Estimates, from a fitted model

Columns: ML-estimated volume per atom V₀ [Å^3]; ML-estimated hardness [gigapascals]; ML-estimated incompressibility [GPa]; ML-estimated room-temperature thermal conductivity [W/(m K)]; ML-estimated melting point [kelvin]
PbCeC2O6H: 12.69 3.3 60 1.40 1140
CaRu4P8: 15.09 13 171 6.8 1682
HfZr$_2$In$_4$Hg: 21.4 2.5 96 24.8 1584
B4Ba2LiO10Sc: 12.09 6.7 69 1.83 1458
Sc$_{13}$Pb$_9$: 24.1 2.9 69 2.35 1698
Cu$_2$SiPd$_2$O$_6$: 11.82 6.9 105 5.3 1378
YbGa4Rh4: 15.39 7.0 164 25.6 1556
HoCuAu: 18.89 2.6 100 38.8 1462